Estimates for ideal, clean interfaces

[ML-predicted r2SCAN+rVV10] TiAlN2 (001) [rock salt (100)] on top of TiO (20-1): work of separation = 3.92 J/m²